compound, space group, system, theory, migration barrier [eV]
CaHfO3, Pnma, "O diffusion via vacancies, ion charge: -2, path: the easiest", ML-r2SCAN on a learned potential's paths, 0.63
ZrPt5As, P4/mmm, "interstitial Pt (Pt_i) diffusion, path: the easiest", ML-r2SCAN on a learned potential's paths, 1.07
luzonite-type InGa3As4, -, "interstitial Ga (Ga_i) diffusion, ion charge: 3, path: the easiest", ML-HSE06 on a learned potential's paths, 1.00
Sr6GaBi7O18, P2_1/c, "Sr diffusion via vacancies, ion charge: 2, path: the easiest", ML-HSE06 on a learned potential's paths, 1.38
Ba3Ca3Sb2P4, P-62m, "Ba migration by the vacancy mechanism, charge: 2, path: the easiest", ML-HSE06 on a learned potential's paths, 0.99
CeGaAl3, I4mm, "Al diffusion via vacancies, path: the easiest", ML-r2SCAN on a learned potential's paths, 0.46
Zn2(WO3)Br2, Pccn, "Br migration by the vacancy mechanism, charge: -1, path: the easiest", ML-HSE06 on a learned potential's paths, 0.82
TaZn4B8Mo3Pd2, R3m, "interstitial Mo (Mo_i) diffusion, path: the easiest", ML-r2SCAN on a learned potential's paths, 1.16
AlVO4, I-43d, "O diffusion via vacancies, ion charge: -2, path: the easiest", ML-r2SCAN on a learned potential's paths, 1.02
Dy7Ga2CuSe3, R3m, "Ga migration by the vacancy mechanism, path: the easiest", ML-r2SCAN on a learned potential's paths, 2.17
Sr2PdPuO6, R-3, "interstitial O (O_i) diffusion, ion charge: -2, path: the easiest", ML-HSE06 on a learned potential's paths, 1.11
Ba2Li4Cd7In, R-3m, "Li migration by the vacancy mechanism, path: the easiest", ML-r2SCAN on a learned potential's paths, 0.63